Estimates, from a fitted model

# ML-estimated melting point T_m [K]; ML-estimated thermal conductivity [W/m·K]; ML-estimated average volume per atom [Å³]; ML-estimated compression modulus [GPa]
In₃LaCs₆I₁₈: 798 0.303 45.5 11.1
HgZn₀.₀₁Pd₀.₉₉: 1134 118 16.93 122
GaRh2 [Pnma]: 1596 13.5 13.78 208
AgIn: 666 68 20.2 68
PSe₄Y: 1173 1.99 26.4 34.3
Rb3Bi10Sb3: 658 3.37 36.5 25.4
Zn₂RbF₅: 1078 2.02 14.26 51
Eu₀.₉Ba₀.₁O: 2205 1.87 17.50 102
NdLi₃Cl₆: 808 0.99 21.4 30.2
MoBr2: 772 1.74 28.8 14.6
Cu₁₁Ca: 1259 134 13.30 115
Pd3Sb2S2: 988 10.0 19.46 76
TaB₃O₇: 1403 5.2 10.46 112
Pm₂S₃ [Im3̄m]: 2047 2.08 22.7 85
Ir₂Zn₃Pr₂Al₆O₁₉: 1738 2.97 10.70 181
BaRu2: 1328 7.7 21.2 91